Surrogate-model predictions for known or invented materials (not first-principles results).

At the ML-r²SCAN level, amorphous Si68Ta28Ti4 oxide (remark: a learned potential made the glass) shows a form. energy of -2.9 eV/atom. At the ML-r2SCAN+rVV10 with HSE06 band edges level, Cu3Au(111) bonded to baddeleyite-structured ZrO2(111) shows an n-SBH of 1.5 eV. According to ML-r²SCAN, the Pt3Cu/amorphous HfO2 interface, with 2 O/nm² at the interface (remark: a learned potential made the glass) has a work of separation with slabs frozen at the interface geometry of 2.0 J/m². At the ML-r²SCAN level, the (015) surface of MgTi4C2N3 (Immm) shows a surface energy γ of 1.5 J/m². According to ML-r²SCAN, C9H12Br2CuN4O3 (P-1) has a mean linear CTE at room temperature of 22 ×10⁻⁶ K⁻¹. According to ML-HSE, the (22-1) surface of C13H14Br2Ti (C2/c) (from the bulk band edges) has a VBM depth below vacuum of 6.2 eV. According to ML-r²SCAN, the (2 1 0) face of MgPtSb (F-43m) has a surface energy γ of 1.1 J/m². At the ML-G0W0 with spin-orbit coupling level, Y2GeRuO8 (C2) shows a predicted energy gap of 1.8 eV. According to ML-r2SCAN+rVV10, the (0 1 0) face of HgMg2Te3 (Cmc21) has a VBM depth below vacuum of 5.9 eV. At the ML-r²SCAN level, amorphous Te63C31H6 at 2.591 g/cm³ (remark: a learned potential made the glass) shows a static relative permittivity of 22. According to ML-HSE06 on a learned potential's paths, migration of the magnesium vacancy in Zn2Ti3Mg4O12 (P-1) (ion charge: 2, path: the easiest) has an E_m of 1.0 eV. According to ML-DD-RSH-CAM, Cl_O in burnt lime (Fm-3m) (remark: further charges may be stable) has a charge-state transition level (+1/0) referenced to the VBM of 6.6 eV. According to ML-r²SCAN, FeAl3URa3O12 (P2) has an effective hole mass of 8 m₀. At the ML-r2SCAN+rVV10 with HSE06 band edges level, S_P in phosphoric anhydride (C2/m) (remark: further charges may be stable) shows a charge-state transition level (+1/0) referenced to the VBM of 3.7 eV. At the ML-HSE level, SnCuYTe3 (Cmcm) shows a predicted energy gap of 0.9 eV. According to ML-r²SCAN, Y3HfZn4Ir4Pd4 (R3m) has a predicted energy gap of 0.0 eV. At the ML-r²SCAN level, an isolated N impurity in elemental bismuth (Fm-3m) shows a heat of solution ΔH_sol from the pure element of 2.7 eV. At the ML-r²SCAN level, Ni7SbAs2 (I4/mmm) shows an intrinsic resistivity at 300 K of 21 uOhm cm. According to ML-r2SCAN+rVV10 with HSE06 band edges, a film of orthorhombic LaRh(001) on hexagonal ZnO(10-10) (remark: this method failed a lab check) has an n-SBH of -0.2 eV. At the ML-HSE06+SOC level, the AlAs–Cd0.0625Mg0.9375Se heterointerface, coherently strained to (001)-oriented GaAs (remark: this method failed a lab check) shows a CBO (second layer relative to the first layer) of 0.0 eV. According to ML-r2SCAN+rVV10, C24H18N10O10 (P-1) has a predicted energy gap of 1.9 eV. At the ML-r²SCAN level, Pd6YGe4 (P-6m2) shows a shear modulus G of 43 GPa. At the ML-r2SCAN+rVV10 level, melt-quenched amorphous Nb0.59Bi0.35Hf0.06Ox (remark: a learned potential made the glass) shows an elastic modulus of 64 GPa. At the ML-r2SCAN+rVV10 level, amorphous Ta72La28 oxide (remark: a learned potential made the glass) shows an energy of formation from the elements of -3.3 eV/atom. According to ML-r²SCAN, Ir2VLi (P4/mmm) has a shear modulus G of 113 GPa. According to ML-r²SCAN, stannic pyrophosphate (P-1) (remark: without LO-TO splitting) has a highest phonon wavenumber at q = 0 (without LO–TO splitting) of 1265 cm^-1. According to ML-r²SCAN, CsZr2As3O12 (R-3c) (temperature: 300 K) has a κ_L (isotopically pure) of 1.4 W/m·K. At the ML-GW (G0W0@HSE06) level, MgCl2·H2O (Pnma) shows a predicted energy gap of 9.2 eV. At the ML-r2SCAN+rVV10 level, W(NH3)O3 (P1) shows a CBM effective mass of 1.8 m₀. At the ML-r2SCAN with HSE06's shift level, melt-quenched amorphous Si–As–Te–S (4 at.% Si, 31 at.% As, 40 at.% Te and 25 at.% S) (remark: a learned potential made the glass; this method failed a lab check) shows a predicted Tauc band gap of 0.9 eV. According to ML-r²SCAN, Ga3ZnY3Ge2 (P-62m) has a plasma energy ħω_p of 3.1 eV. According to ML-r2SCAN+rVV10, the (0001) surface of CaGaSbS (R3m) (from the bulk band edges) has a VBM depth below vacuum of 4.3 eV.